According to ML-r2SCAN+rVV10 shifted to the HSE06 gap, Ge6H5N2Te in P-1 has an absorption threshold for vertical transitions at α = 10 μm⁻¹ of 2.15 eV.